Estimates for ideal, clean interfaces

PtSi(100)/MgCu2(100) interface | estimated r2SCAN+rVV10 | W_sep: 2.83 J m⁻²
BaMg2Sb2(10-11)/CsAgO(110) interface | estimated r2SCAN+rVV10 | W_sep: 0.59 J m⁻²
hexagonal Co(0001)/CsF(110) interface | estimated r2SCAN+rVV10 (remark: this method failed a lab check: work of separation) | W_sep: 0.38 J m⁻²
P63/mmc Ti3Al(10-10) on Cmcm MgTi2O5(001) | estimated r2SCAN+rVV10 (remark: this method failed a lab check: work of separation) | W_sep: 3.37 J m⁻²
P213 PtAl(110) on R-3m SrCN2(11-20) | estimated r2SCAN+rVV10 (remark: this method failed a lab check: work of separation) | W_sep: 1.18 J m⁻²
PtGe2(110)/HfN(100) interface | estimated r2SCAN+rVV10 | W_sep: 1.82 J m⁻²
Pnma SrCaSi(001) on Cmcm BaCu4S3(010) | estimated r2SCAN+rVV10 | W_sep: 0.93 J m⁻²
Al(111) on top of rock salt-type TaC(110) | estimated r2SCAN+rVV10 (remark: this method has passed no lab check, and failed one on pairs that react) | W_sep: 3.66 J m⁻²
ScAlO3(001)/Bi12GeO20(110) interface | estimated r2SCAN+rVV10 | W_sep: 1.11 J m⁻²
TaO2(110)/V3Sb(100) interface | estimated r2SCAN+rVV10 | W_sep: 2.51 J m⁻²
P63/mmc Ti2InN(10-10) on P6/mmm TiB2(10-11) | estimated r2SCAN+rVV10 | W_sep: 2.02 J m⁻²
MgCu2(111)/ZrSiSe(001) interface | estimated r2SCAN+rVV10 | W_sep: 1.1 J m⁻²
P4/mmm FePt(100) on I4/mcm Fe2B(001) | estimated r2SCAN+rVV10 | W_sep: 4.81 J m⁻²
RuO2(110)/Ag2F(10-10) interface | estimated r2SCAN+rVV10 | W_sep: 1.24 J m⁻²
LiGa(111)/Nb3Te(111) interface | estimated r2SCAN+rVV10 | W_sep: 2.45 J m⁻²
WC(10-11)/SrHg(111) interface | estimated r2SCAN+rVV10 | W_sep: 1.91 J m⁻²